Output of a DFT surrogate

We ran ML-r2SCAN on triclinic Ag(HSO4)3·H2O (P-1) and found that its hole effective mass is 15.7 m₀. We ran ML-r2SCAN+rVV10 on monoclinic Ba4Ca2Y3In3S15 (Cc) and found that its hole effective mass is 1.90 m₀. We ran ML-r2SCAN+rVV10 on monoclinic Al8CoH48Ir7 (Pc) and found that its hole effective mass is 6.6 m₀. We ran ML-r2SCAN on monoclinic Ba5Zr2N6 (C2/c) and found that its hole effective mass is 4.1 m₀. When tetragonal Ba3La2Sb4 (P41) is calculated with ML-r2SCAN, the hole effective mass is 0.74 m₀. When orthorhombic SrSn2O3 (Pnn2) is calculated with ML-r2SCAN, the hole effective mass is 0.91 m₀. We ran ML-r2SCAN+rVV10 on RbZrInW2O10 (C2/c) and found that its hole effective mass is 5.2 m₀. We ran ML-r2SCAN on monoclinic YAgSe2 (Cm) and found that its hole effective mass is 0.49 m₀. We ran ML-r2SCAN on monoclinic Tb4P2Se3 (C2/m) and found that its hole effective mass is 0.51 m₀. We ran ML-r2SCAN on orthorhombic Li3WO4F (Pnma) and found that its hole effective mass is 4.7 m₀. When monoclinic C2H6Cl4STe (P21/c) is calculated with ML-r2SCAN+rVV10, the hole effective mass is 2.28 m₀. We ran ML-r2SCAN+rVV10 on triclinic In2NpGe2S6 (P-1) and found that its hole effective mass is 1.01 m₀. We ran ML-r2SCAN+rVV10 on orthorhombic Rb4BrF3 (Cmmm) and found that its hole effective mass is 4.0 m₀. When monoclinic Rb2PaI4Cl2 (C2/m) is calculated with ML-r2SCAN+rVV10, the hole effective mass is 40 m₀. When triclinic YSc3(BS3)4 (P-1) is calculated with ML-r2SCAN, the hole effective mass is 1.56 m₀. We ran ML-r2SCAN on LaGd2H9 (P-42m) and found that its hole effective mass is 0.52 m₀.